Machine-learning estimates, not calculations

* orthorhombic V2C (110)/cubic V3Sn (100) interface: ML-r2SCAN+rVV10 work of separation W_sep 4.81 J/m²
* Pm-3m ScAl3(100) on F-43m InP(110): ML-r2SCAN+rVV10 (remark: this method failed a lab check: work of separation) work of separation W_sep 1.38 J/m²
* CoAl (110) on Pb-terminated PbTiO3 (100): ML-r2SCAN+rVV10 (remark: this method failed a lab check: a work of adhesion's change between two substrates) work of separation W_sep 1.32 J/m²
* cubic TbHg (110)/tetragonal AgInS2 (101) interface: ML-r2SCAN+rVV10 (remark: this method failed a lab check: work of separation) work of separation W_sep 2.06 J/m²
* orthorhombic BiTi8O7 (010)/cubic Xe (111) interface: ML-r2SCAN+rVV10 (remark: this method failed a lab check: work of separation) work of separation W_sep 0.27 J/m²
* I-42m V3S(110) on F-43m ScPtSb(110): ML-r2SCAN+rVV10 (remark: this method failed a lab check: work of separation) work of separation W_sep 2.27 J/m²
* orthorhombic ZrTe5 (021)/tetragonal NbP (101) interface: ML-r2SCAN+rVV10 work of separation W_sep 1.4 J/m²
* trirutile-type Bi2MgO6 (100)/cubic ErAuSn (110) interface: ML-r2SCAN+rVV10 work of separation W_sep 4.13 J/m²
* La (001) on NiGe (011): ML-r2SCAN+rVV10 (remark: this method has passed no lab check, and failed one on pairs that react) work of separation W_sep 2.79 J/m²
* P41212 Ti5Si4(001) on Pm-3m NbIr3(111): ML-r2SCAN+rVV10 work of separation W_sep 4.3 J/m²
* TiO2 (112) [I41/amd]/tetragonal ZnGeP2 (100) interface: ML-r2SCAN+rVV10 work of separation W_sep 0.86 J/m²
* tetragonal NbAs (103)/orthorhombic Ti6Ge5 (010) interface: ML-r2SCAN+rVV10 work of separation W_sep 2.57 J/m²